Approximate values from a learned model for materials that may not exist

CrCo6Al5 (Cmmm) was studied in ML-r2SCAN, where its Poisson ratio equals 0.233.
Ba10Mg3P6Pd10 (P4/m) was studied in ML-r2SCAN, where its rms Fermi velocity equals 3.19 ×10⁵ m/s.